Surrogate-model predictions

When substitutional W on the Ge sublattice next to an extra, interstitial F atom in diamond-cubic Ge in Fd-3m is calculated with surrogate HSE06 (remark: shallow levels aren't counted), the +1/0 ionization level above the VBM is 0.69 eV.
When F on O's site next to interstitial H in fluorite CeO2 is calculated with surrogate HSE06 (remark: shallow levels aren't counted), the transition level above valence band (+1/0) is 3.51 eV.
When F in place of one O atom paired with substitutional I on the O sublattice in monoclinic HfO2 is calculated with ML-estimated HSE06 (remark: shallow levels aren't counted), the +8/+6 ionization level above the VBM is 0.13 eV.
When the nearest-neighbour configuration of the N_i defect and the Te_N substitutional defect in wurtzite AlN in P63mc is calculated with surrogate HSE06 (remark: shallow levels aren't counted), the transition level above valence band (+2/+1) is 1.79 eV.
We ran ML-HSE06 on Y replacing a Hf atom paired with interstitial Cu in HfSiO4 in I41/amd (remark: shallow levels aren't counted) and found that its E(+2/+1) − E_VBM is 0.9 eV.
When Y on La's site next to interstitial F in hexagonal La2O3 in P-3m1 is calculated with ML-predicted HSE06 (remark: shallow levels aren't counted), the transition level for 0/-1 relative to the VBM is 0.98 eV.
When the Li_Sn-V_Sn pair in rutile SnO2 is calculated with ML-HSE06 (remark: shallow levels aren't counted), the transition level for 0/-1 relative to the VBM is 1 eV.
When Ca on Zn's site next to interstitial Mn in wurtzite ZnO in P63mc is calculated with surrogate HSE06 (remark: shallow levels aren't counted), the +4/+3 level relative to the VBM is 0.04 eV.
We ran estimated HSE06 on Fe on Al's site next to Mo on Al's site in α-Al2O3 (remark: shallow levels aren't counted) and found that its (0/-1) level measured from the valence band maximum is 4.84 eV.
When a vacant N site beside an Y_Ga substitution in wurtzite GaN is calculated with estimated HSE06 (remark: shallow levels aren't counted), the thermodynamic charge transition level (+3/+2) from the valence band is 0.33 eV.
We ran ML-estimated HSE06 on the 1NN complex of one K atom in an interstitial position with Y occupying one Si site in α-quartz SiO2 (remark: shallow levels aren't counted) and found that its transition level above valence band (+1/0) is 1.34 eV.
When a complex of an Y atom occupying a La site and a La interstitial in rhombohedral LaAlO3 in R-3c is calculated with ML-estimated HSE06 (remark: shallow levels aren't counted), the +1/0 charge-state transition energy above the VBM is 5.28 eV.
We ran ML-predicted HSE06 on a nearest-neighbor pair of a Na atom at an interstitial site and a Nb atom occupying a Si site in 4H-SiC (remark: shallow levels aren't counted) and found that its thermodynamic charge transition level (+1/0) from the valence band is 1.99 eV.
We ran estimated HSE06 on Mg substituting for Si adjacent to Be on the Ge sublattice in zinc-blende SiGe (an ordered alloy) (remark: shallow levels aren't counted) and found that its thermodynamic charge transition level (-1/-2) from the valence band is 0.26 eV.
We ran ML-estimated HSE06 on Mo occupying one Ga site and interstitial Cu on neighbouring sites in zinc-blende GaAs (remark: shallow levels aren't counted) and found that its +2/+1 charge-state transition energy above the VBM is 0.41 eV.
We ran ML-predicted HSE06 on a Li_i interstitial beside substitutional Ag on the Zn sublattice in zinc-blende ZnS (remark: shallow levels aren't counted) and found that its ε(+1/0) above the valence band maximum is 0.15 eV.